All results below come from a machine-learned surrogate that estimates what the named method would give; none is a calculation or measurement. Some random noise has been added.

As for one Na atom in an interstitial position at the plane of contact between Cr (bcc) and Ge(111) (remark: an idealized interface), the segregation energy (dopant energy at the best interface site minus that inside the semiconductor) with estimated r2SCAN comes out at -0.62 eV.
For a single Cu atom replacing Ge paired with Au at a site normally held by Si at nearest-neighbour distance in SiGe, ordered as zinc blende (the real alloy is random), the neutral-state binding energy expected from estimated HSE06 is 0.5 eV.
We report the estimated r2SCAN+rVV10 relaxed interfacial work of separation for the TiN(001)/Ta-ended Ta2AlC(0001) (211 MAX structure) interface with 10.2 Cr atoms per square nanometre (remark: this method has passed no lab check, and failed one on pairs that react) as about 3.8 J/m².
The estimated HSE06 result for the binding energy (neutral pair relative to its separate neutral parts, positive if bound) of La on the Cu sublattice and a single Fe interstitial on neighbouring sites in Cu2O (Pn-3m) is 0.70 eV.
